Task: estimate the ML-r²SCAN with HSE06 band edges result for the c-BN(001)–LaRu2 interface (remark: this method failed a lab check).
Answer: electron injection barrier 3.93 eV

Task: estimate the ML-r²SCAN with HSE06 band edges result for the 4H-SiC(0001)–TaMoN interface (remark: this method failed a lab check).
Answer: electron injection barrier 1.16 eV

Q: What does ML-r²SCAN with HSE06 band edges give for the GaN(0001)–GdB2 interface (remark: this method failed a lab check; 4f levels left out)?
A: The electron injection barrier is 0.62 eV.

Q: What does ML-r²SCAN with HSE06 band edges give for the AlGaSb2(110)–V2AlC interface (remark: this method failed a lab check)?
A: The electron injection barrier is 0.28 eV.

Q: What does ML-r²SCAN with HSE06 band edges give for the AlGaN2(000-1)–Sc5Pb3 interface (remark: this method failed a lab check)?
A: The electron injection barrier is 1.31 eV.

Q: What does ML-r²SCAN with HSE06 band edges give for the β-Ga2O3(100)–CaAu5 interface (remark: this method failed a lab check)?
A: The electron injection barrier is 0.33 eV.

Task: estimate the ML-r²SCAN with HSE06 band edges result for the Ge(111)–PdSn4 interface (remark: this method failed a lab check).
Answer: electron injection barrier 0.68 eV

Q: What does ML-r²SCAN with HSE06 band edges give for the SiGe(110)–Co2B interface (remark: this method failed a lab check)?
A: The electron injection barrier is 0.66 eV.

Q: What does ML-r²SCAN with HSE06 band edges give for the AlGaN2(10-10)–Er3Si5 interface (remark: this method failed a lab check; 4f levels left out)?
A: The electron injection barrier is 1.55 eV.

Q: What does ML-r²SCAN with HSE06 band edges give for the 6H-SiC(000-1)–RhPb2 interface (remark: this method failed a lab check)?
A: The electron injection barrier is 1.18 eV.

Task: estimate the ML-r²SCAN with HSE06 band edges result for the AlAs(001)–WNi4 interface (remark: this method failed a lab check).
Answer: electron injection barrier 0.98 eV

Task: estimate the ML-r²SCAN with HSE06 band edges result for the InAs(001)–V5Si3 interface (remark: this method failed a lab check).
Answer: electron injection barrier -0.36 eV

Q: What does ML-r²SCAN with HSE06 band edges give for Nb3Rh on ZnTe(110) (remark: this method failed a lab check)?
A: The electron injection barrier is 0.99 eV.

Task: estimate the ML-r²SCAN with HSE06 band edges result for the AlN(10-10)–Mo3P interface (remark: this method failed a lab check).
Answer: electron injection barrier 2.49 eV

Q: What does ML-r²SCAN with HSE06 band edges give for the β-Ga2O3(100)–Ta2C interface (remark: this method failed a lab check)?
A: The electron injection barrier is 0.23 eV.

Q: What does ML-r²SCAN with HSE06 band edges give for the Si(111)–Ta3Sn interface (remark: this method failed a lab check)?
A: The electron injection barrier is 0.37 eV.

Q: What does ML-r²SCAN with HSE06 band edges give for the SiGe(001)–Y5Ge3 interface (remark: this method failed a lab check)?
A: The electron injection barrier is 0.33 eV.

Q: What does ML-r²SCAN with HSE06 band edges give for the Si(110)–Ti2N interface, with P segregated at the interface (remark: this method failed a lab check)?
A: The electron injection barrier is 0.36 eV.

Task: estimate the ML-r²SCAN with HSE06 band edges result for the ZnS(001)–Rh2Sb interface (remark: this method failed a lab check).
Answer: electron injection barrier 1.69 eV

Q: What does ML-r²SCAN with HSE06 band edges give for TiRu on GaAs(001) (remark: this method failed a lab check)?
A: The electron injection barrier is 0.56 eV.

Task: estimate the ML-r²SCAN with HSE06 band edges result for MoPt2Si3 on ZnO(000-1) (remark: this method failed a lab check).
Answer: electron injection barrier 0.25 eV

Task: estimate the ML-r²SCAN with HSE06 band edges result for the AlN(10-10)–TaPt3 interface (remark: this method failed a lab check).
Answer: electron injection barrier 2.88 eV

Task: estimate the ML-r²SCAN with HSE06 band edges result for ZrAl3 on β-Ga2O3(100) (remark: this method failed a lab check).
Answer: electron injection barrier 0.05 eV

Q: What does ML-r²SCAN with HSE06 band edges give for the β-Ga2O3(010)–Nb5Si3 interface (remark: this method failed a lab check)?
A: The electron injection barrier is 0.44 eV.